Surrogate-model predictions

4H-SiC, C-on-Si substitution immediately neighbouring Ga substituting for C
functional: ML-HSE06
neutral-state association energy: 1.89 eV

monoclinic HfO2 [P21/c], N on O's site next to Sn on Hf's site
functional: ML-estimated HSE06
binding energy for E_F pinned at mid-gap: 0.3 eV